These calculated values have been blurred a little, so none is exact.

In the approximate DFT (r2SCAN) description of a Σ5 twist (100) grain boundary in Co with F in hole 3 and C for its roomy atom and B for its tight atom, the per-defect segregation energy is -1.15 eV.
If you need the electron SBH shift for substitutional P on Ge site 1 of plane 2, with 2 Ge and 2 Si nearest neighbors, in sample 2 of an amorphous Ti₀.₅₀(Si,Ge)0.50 contact to Si₀.₅Ge₀.₅, approximate HSE06 with spin–orbit coupling gives -0.22 eV.
When P on N's site next to a vacancy of Ga in wurtzite GaN (P63mc) (remark: P_N–v_Ga can rearrange into a lower defect) is treated with approximate DFT (r2SCAN), the minimum computed energy of the pair at 3.73 Å relative to the pair at its shortest separation (total charge -3) is about 1.09 eV.
Evaluating the association energy for neutral pair from neutral constituents (> 0 is attractive) for a silver atom occupying a cadmium lattice site neighboring the tellurium vacancy in zinc-blende cadmium(II) telluride with approximate hybrid DFT (HSE06) gives about 1.3 eV.
With the approximate DFT (r2SCAN) functional, the interfacial segregation energy (Ge bulk reference) for F as an interstitial at the interface of Ge on Si(001) (0.84×10¹⁴ per cm²) works out to about -0.03 eV.
With approximate hybrid DFT (HSE06), the association energy for neutral pair from neutral constituents (> 0 is attractive) for a strontium atom occupying a lanthanum lattice site neighboring an interstitial hydrogen atom in hexagonal lanthanum sesquioxide (P3̄m1) is 4.3 eV.
